Task: estimate the ML-r2SCAN+rVV10 result for monolayer GaTe on NiTe2.
Answer: unrelaxed work of separation 0.3 J/m²